Properties predicted by machine learning for materials that may not exist

Crystal & Functional & Remark & Formation energy E_f [eV atom⁻¹] \\
\hline
amorphous Ni64Ir20P16 & ML-r2SCAN meta-GGA & a learned potential made the glass & -0.12 \\